Rough figures, taken from calculations and perturbed at random

According to approximate HSE06, the (O$_\text{i}$ + Zr$_\text{Hf}$) complex in ferroelectric orthorhombic hafnium oxide has an association energy for Zr$_\text{Hf}^{0}$ + O$_\text{i}^{2-}$ -> (Zr$_\text{Hf}$-O$_\text{i}$)$^{2-}$ (energy cost of separating the pair) of 0.21 eV.